Q: What does ML-DFT-HSE06 give for a neutral missing O atom in ZrRu7O16 (Pmmm) (μ_O at the O-rich limit)?
A: The formation energy is 3.4 eV.

Task: estimate the ML-DFT-r2SCAN result for a neutral missing Al atom in Ta3AlC2 MAX phase (μ_Al at the Al-rich limit).
Answer: formation energy 3.1 eV